ML-r²SCAN+rVV10 predicts that amorphous Zr28Si2.6Ta2.3O67.1 (remark: a learned potential made the glass) has a density of 5.50 g/cc.
ML-r²SCAN+rVV10 gives amorphous Al13.3Pb11.2Mg11.2Hf7.3O57 (remark: a learned potential made the glass) a density of 6.23 g/cc.
ML-r²SCAN+rVV10 gives amorphous potassium-silicon-antimony-selenium (25 at.% K, 20 at.% Si, 23 at.% Sb and 32 at.% Se) (remark: a learned potential made the glass) a density of 4.02 g/cc.
ML-r²SCAN+rVV10 predicts that amorphous Zr15.6W9.6Bi5.9O68.9 (remark: a learned potential made the glass) has a density of 6.27 g/cc.